A fitted model's guesses for known or invented materials (not first-principles results)

Crystal	Functional	Predicted band gap E_g of the first layer [eV]
In0.4375Ga0.5625Sb/Si0.46875Ge0.53125 on GaAs0.3125Sb0.6875(001)	ML-HSE06 with spin–orbit coupling	0.34